Estimates from a network trained on simulations:

POF in P21/m, monoclinic
functional: ML-r2SCAN+rVV10
hole mass: 1.29 m_e

Al3Cu4BiS8 in P3, trigonal, (0001) facet
functional: ML-r2SCAN+rVV10
ionization energy: 4.67 eV